Compound, Space group, Theory, Young modulus [GPa]
Al14In7Cu7Pd11Pt, R-3m, ML-r2SCAN meta-GGA, 130
Hg3Zn7Si10Sb20, C2, ML-r2SCAN meta-GGA, 82
Ca3Pr3AlSi2, Fmmm, ML-r2SCAN meta-GGA, 71
LaHg2Bi, P4/mmm, ML-r²SCAN+rVV10, 61
K2PbP4O12, Cc, ML-r2SCAN meta-GGA, 51
Ca5Gd25Hf4Sc6Be40, Imm2, ML-r2SCAN meta-GGA, 104
La5CuTe2, Pbam, ML-r²SCAN+rVV10, 62
Y2ZnInCo2Pd, F-43m, ML-r2SCAN meta-GGA, 101
NaAl4Ni6Ge2, Pnma, ML-DFT-LDA, 145
Pr2HfZr2, I4/mmm, ML-r2SCAN meta-GGA, 72
Ba2ZnBiSb, Cmc21, ML-r²SCAN+rVV10, 44
MgCaMoN3, P-6m2, ML-r2SCAN meta-GGA, 179
Pd2Cu8TaPt13, P4mm, ML-r2SCAN meta-GGA, 205
Ti3Nb5W3S20, P2/m, ML-r²SCAN+rVV10, 94
YPt2IrAl, I-4m2, ML-r2SCAN meta-GGA, 130
MoSi2N4, P-6m2, ML-r2SCAN meta-GGA, 191